Wherever a method is named below, the value is a machine-learned estimate of what it would give, not a calculation or measurement. Some random noise has been added.

Density functional theory with ML-r²SCAN+rVV10 puts the relaxed adhesion energy (work per area to split the interface, minimized over which surface keeps the impurity) for Ni(001) on baddeleyite-structured HfO2(001) with Zr at 0.44 monolayer coverage between them (remark: this method failed a lab check: a work of adhesion's change between two substrates) at about 3.16 J/m2.
With ML-r²SCAN+rVV10, the relaxed work of separation (cost per unit area of detaching the film, with the impurity on the more favourable face) for the Fe(110)/MoB(112) interface after the addition of 3/4 ML of C (remark: this method has passed no lab check, and failed one on pairs that react) is 2.7 J/m2.
For Os(0001) on ReB2(11-20) with 0.82 ML of Si between them (remark: this method has passed no lab check, and failed one on pairs that react), the work of adhesion (energy per area to part the interface into relaxed surfaces, leaving the impurity where the energy is lower) expected from ML-r²SCAN+rVV10 is 4.1 J/m2.
ML-DFT-r2SCAN relaxed separation energy per unit area for an interface holding 4.6e14 H atoms per square centimetre between Ag(001) and WO2(111) (remark: not checked against measurements): 0.6 J/m2.
Within ML-r²SCAN+rVV10, the work of separation for the Au(111)/RuO2(101) junction incorporating C at an areal density of 6.2 nm^-2 (remark: this method has passed no lab check, and failed one on pairs that react) comes to 0.6 J/m2.
With ML-DFT-r2SCAN, the film-substrate work of separation (including relaxation, with the impurity remaining on the surface where it is more stable) for the Sn(100)/corundum-structured Al2O3(0001) interface with H impurities at 4.3e14 cm⁻² (remark: not checked against measurements) is 0.0 J/m2.
The ML-DFT-r2SCAN result for the interfacial work of separation of Zn(0001)/W2C(101) with O at 12.9 atoms per nm² between film and substrate (remark: not checked against measurements) is about 0.58 J/m2.
